Calculated results with some random noise added

AlN, (Hf_Al + B_Al) complex; approximate hybrid DFT (HSE06); binding energy (positive if they attract) (between neutral defects): 0.99 eV
m-HfO2, (Si_Hf + S_O) complex; approximate hybrid DFT (HSE06) (remark: some electrons of S_O–Si_Hf(-2) may be the host's own; some electrons of Si_Hf(-2) may be the host's own; a level of S_O–Si_Hf may be missing); binding energy (positive if they attract) (S_O(0) + Si_Hf(-2) → S_O–Si_Hf(-2)): 0.99 eV
alpha-Al2O3 [R-3c], C on O's site next to Ca on Al's site; approximate hybrid DFT (HSE06) (remark: the host may rearrange around C_O–Ca_Al(+2)); binding energy (positive if they attract) (C_O(+3) + Ca_Al(-1) → C_O–Ca_Al(+2)): 2.6 eV
β-Si3N4, (Ti_Si + Si_N) complex; approximate hybrid DFT (HSE06); binding energy (positive if they attract) (Si_N(+1) + Ti_Si(0) → Si_N–Ti_Si(+1)): 0.42 eV
Si, (C_i + B_Si) complex; approximate hybrid DFT (HSE06); binding energy (positive if they attract) (B_Si(-1) + C_i(0) → B_Si–C_i(-1)): 0.86 eV
GaP, (S_P + Cd_Ga) complex; approximate hybrid DFT (HSE06); binding energy (positive if they attract) (Fermi level at the conduction band's bottom): 0.82 eV